Estimates, from a fitted model

ML-estimated lowest direct gap [eV]
Ni(SiP)3: 1.30
FeSe0.8O0.2: 0.95
Zn0.97Mn0.03S: 3.47
orthorhombic Eu0.97Ca0.03S (space group Pnma, orthorhombic): 1.52
Si0.046Ge0.945N0.0009Sn0.0081: 0.88
Pt0.08Cu0.92O: 1.31
KGeAs: 1.00
La2AgF7: 6.77